ML estimates for known or invented materials (not simulated directly)

ML-r²SCAN predicts that cubic W2Ru10Ni3Re6Mn3 (Fm-3m) has a bulk modulus K of 288 GPa. ML-r²SCAN predicts that orthorhombic Sr2RhAuAl6 intermetallic (Pmc21) has a bulk modulus K of 71 GPa. ML-r²SCAN gives tetragonal BaMn4FeGe2Bi (P4mm) a bulk modulus K of 51.5 GPa. ML-r²SCAN predicts that Na4UO2(CO3)3 (Cc) has a bulk modulus K of 43.4 GPa. ML-r²SCAN predicts that hexagonal Nb3GeLa2 (P63/mmc) has a bulk modulus K of 86 GPa. ML-r²SCAN predicts that monoclinic strontium cadmium germanide SrCd3Ge2 (C2/m) has a bulk modulus K of 51.8 GPa. ML-r²SCAN gives Sc2Zr4Nb2O7 (Amm2) a bulk modulus K of 205 GPa. ML-r²SCAN predicts that Ti5TeS3 (R3) has a bulk modulus K of 118 GPa. ML-r²SCAN gives orthorhombic SrPd2Sn intermetallic (Cmcm) a bulk modulus K of 68 GPa. ML-r²SCAN predicts that Zn2Y2Cl (Fdd2) has a bulk modulus K of 60 GPa. ML-r²SCAN predicts that tetragonal TeMoCoAs2 (I-4m2) has a bulk modulus K of 69 GPa. ML-r²SCAN predicts that tetragonal zirconium iridium germanide ZrIr7Ge2 (I4/mmm) has a bulk modulus K of 270 GPa. ML-r²SCAN gives cubic silver aluminum chromium selenide AgAlCr4Se8 (F-43m) a bulk modulus K of 76 GPa. ML-r2SCAN+rVV10 gives monoclinic Ga3Zr6NaCs2N12 (P21/m) a bulk modulus K of 123 GPa. ML-r²SCAN gives CaRhTl2 (Cmcm) a bulk modulus K of 63 GPa. ML-r²SCAN predicts that trigonal Ga15CrGe16O48 (P31m) has a bulk modulus K of 159 GPa. ML-r2SCAN+U gives hexagonal copper nickel fluoride Cu2NiF8 (P-6) a bulk modulus K of 78 GPa. ML-r²SCAN predicts that orthorhombic NiHf2 intermetallic (Pmm2) has a bulk modulus K of 138 GPa. ML-r2SCAN+rVV10 predicts that monoclinic sodium lead gold sulfide NaPbAuS2 (P2/c) has a bulk modulus K of 35.0 GPa. ML-r2SCAN+rVV10 predicts that orthorhombic Zr3SnGeSiTe3 (Pmn21) has a bulk modulus K of 80 GPa. ML-r²SCAN predicts that monoclinic cobalt bismuth molybdenum oxide Co6Bi9MoO24 (C2) has a bulk modulus K of 75 GPa. ML-GGA-PBEsol predicts that monoclinic Pd4MgHf8Li2N5 (Pm) has a bulk modulus K of 162 GPa. ML-r2SCAN+rVV10 gives Sc9Mn3In3CSe16 (P2/m) a bulk modulus K of 52 GPa. ML-r²SCAN predicts that hexagonal CaSr2Sc6 intermetallic (P6/mmm) has a bulk modulus K of 32.8 GPa. ML-r2SCAN+rVV10 gives cubic Mg7Ge2Sb2 (Fd-3m) a bulk modulus K of 49.8 GPa. ML-r²SCAN gives trigonal Sr7GeTa32O88 (P312) a bulk modulus K of 115 GPa. ML-r2SCAN+rVV10 gives monoclinic Bi35Ga8Ca14Ba2P5 (C2/m) a bulk modulus K of 39.5 GPa. ML-r²SCAN predicts that monoclinic sodium silver hafnium sulfide NaAg3HfS4 (P2/c) has a bulk modulus K of 45.7 GPa. ML-r2SCAN+rVV10 predicts that monoclinic Y6SiCs3S2 (C2/m) has a bulk modulus K of 27.2 GPa. ML-r2SCAN+rVV10 predicts that monoclinic In3GeSbSe6 (C2/m) has a bulk modulus K of 30.4 GPa. ML-r²SCAN gives hexagonal W4RhSr4 intermetallic (P6322) a bulk modulus K of 52 GPa. ML-r²SCAN gives tetragonal Sc5La4Ga intermetallic (P4/mmm) a bulk modulus K of 41.0 GPa.